Neural-network predictions for materials that may not exist (not first-principles results)

| formula | symmetry | method | result |
|---|---|---|---|
| NaBa4Ga2B8O18Br3 | P42nm | ML-r²SCAN | electronic part of the relative permittivity (ε<sub>el</sub>) 2.93 |
| francium copper sulfide (FrCuS) | P6<sub>3</sub>/mmc, #194 | ML-r²SCAN | high-frequency dielectric constant ε<sub>∞</sub> (r2SCAN) 6.23 |
| Ra2Sc2O5 | C2/m | ML-HSE06 | electronic part of the relative permittivity (ε<sub>el</sub>) 3.63 |
| CaGe(BO3)2 | R-3 | ML-HSE06 | electronic part of the relative permittivity (ε<sub>el</sub>) 2.99 |
| thallium rhodium oxide (TlRhO<sub>3</sub>) | R-3c, #167 | ML-r2SCAN+U and HSE06 | electronic part of the relative permittivity (ε<sub>el</sub>) 10.6 |
| Ge<sub>3</sub>SnO<sub>7</sub> | P2<sub>1</sub>/m, #11 | ML-HSE06 | electronic part of the relative permittivity (ε<sub>el</sub>) 3.66 |
| HgKP<sub>3</sub>O<sub>9</sub> | P2<sub>1</sub>2<sub>1</sub>2<sub>1</sub>, #19 | ML-HSE06 | electronic part of the relative permittivity (ε<sub>el</sub>) 2.53 |
| barium strontium hafnium oxide (Ba<sub>3</sub>Sr<sub>3</sub>Hf<sub>4</sub>O<sub>14</sub>) | I4/mmm, #139 | ML-HSE06 | electronic part of the relative permittivity (ε<sub>el</sub>) 3.87 |
| Al<sub>2</sub>ScCON | R-3m, #166 | ML-HSE06 | electronic part of the relative permittivity (ε<sub>el</sub>) 6.08 |
| Cs<sub>4</sub>NaTiO<sub>3</sub>N<sub>2</sub>H<sub>3</sub> | Pmn2<sub>1</sub>, #31 | ML-r²SCAN | high-frequency dielectric constant ε<sub>∞</sub> (r2SCAN) 3.14 |
| cesium calcium manganese fluoride (Cs<sub>4</sub>CaMn<sub>3</sub>F<sub>12</sub>) | R-3m, #166 | ML-r2SCAN+U and HSE06 | electronic part of the relative permittivity (ε<sub>el</sub>) 2.31 |
| magnesium nickel oxide (Mg<sub>4</sub>NiO<sub>5</sub>) | C2/m, #12 | ML-r2SCAN+U and HSE06 | electronic part of the relative permittivity (ε<sub>el</sub>) 3.29 |
| RbNa2Sm6P3O18 | I-42m | ML-r²SCAN | electronic part of the relative permittivity (ε<sub>el</sub>) 3.36 |
| Ga<sub>3</sub>In<sub>2</sub>Al<sub>2</sub>Sb<sub>3</sub>P<sub>4</sub> | I-4m2, #119 | ML-r²SCAN | electronic part of the relative permittivity (ε<sub>el</sub>) 11.0 |
| AgAcOTe | P4/nmm, #129 | ML-HSE06 | electronic part of the relative permittivity (ε<sub>el</sub>) 6.70 |
| YPO<sub>4</sub> | I4<sub>1</sub>/amd, #141 | ML-r²SCAN | high-frequency dielectric constant ε<sub>∞</sub> (r2SCAN) 3.09 |
| CaSrBN<sub>2</sub>Cl | R3m, #160 | ML-r2SCAN and r2SCAN+rVV10 | electronic part of the relative permittivity (ε<sub>el</sub>) 3.28 |
| TiGaAsO<sub>6</sub> | Pnc2, #30 | ML-HSE06 | electronic part of the relative permittivity (ε<sub>el</sub>) 4.61 |
| Ni<sub>2</sub>CuV<sub>2</sub>LiO<sub>8</sub> | C2/m, #12 | ML-r²SCAN | high-frequency dielectric constant ε<sub>∞</sub> (r2SCAN) 6.15 |
| sodium actinium sulfide (NaAcS<sub>2</sub>) | R-3m, #166 | ML-r2SCAN+U and PBEsol+U | electronic part of the relative permittivity (ε<sub>el</sub>) 4.74 |
| zinc nickel oxide (Zn<sub>3</sub>NiO<sub>4</sub>) | Pm-3m, #221 | ML-HSE06 | electronic part of the relative permittivity (ε<sub>el</sub>) 4.59 |
| NiFe<sub>2</sub>Mg<sub>5</sub>LaO<sub>11</sub> | P1, #1 | ML-r2SCAN+U and HSE06 | electronic part of the relative permittivity (ε<sub>el</sub>) 4.58 |
| Ba<sub>2</sub>YO<sub>3</sub>Br | P-3m1, #164 | ML-HSE06 | electronic part of the relative permittivity (ε<sub>el</sub>) 3.59 |
| yttrium scandium oxide (YScO<sub>3</sub>) | R-3c, #167 | ML-r2SCAN+U and HSE06 | electronic part of the relative permittivity (ε<sub>el</sub>) 3.99 |
| LiGeSbTe<sub>3</sub> | C2/m, #12 | ML-r²SCAN | high-frequency dielectric constant ε<sub>∞</sub> (r2SCAN) 23.4 |
| zinc titanium molybdenum oxide (Zn<sub>4</sub>TiMo<sub>3</sub>O<sub>12</sub>) | Cm, #8 | ML-r²SCAN | high-frequency dielectric constant ε<sub>∞</sub> (r2SCAN) 6.22 |
| calcium hafnium oxide (Ca<sub>3</sub>HfO<sub>6</sub>) | Cmc2<sub>1</sub>, #36 | ML-HSE06, on the structure from r2SCAN | electronic part of the relative permittivity (ε<sub>el</sub>) 3.32 |
| tetragonal Li2HgSnTe4 | I-4, no. 82 | ML-r²SCAN | high-frequency dielectric constant ε<sub>∞</sub> (r2SCAN) 7.53 |
| cesium indium bismuth antimonide (CsInBi<sub>2</sub>Sb<sub>2</sub>) | Pnma, #62 | ML-HSE06 | electronic part of the relative permittivity (ε<sub>el</sub>) 14.2 |
| Cd3H6S3I4Cl2 | P21/c | ML-HSE06 | electronic part of the relative permittivity (ε<sub>el</sub>) 3.67 |
| calcium niobium oxide (Ca<sub>5</sub>Nb<sub>4</sub>O<sub>15</sub>) | P-3m1, #164 | ML-r²SCAN | electronic part of the relative permittivity (ε<sub>el</sub>) 4.66 |
| YAs<sub>3</sub>O<sub>9</sub> | C222<sub>1</sub>, #20 | ML-r²SCAN | electronic part of the relative permittivity (ε<sub>el</sub>) 2.95 |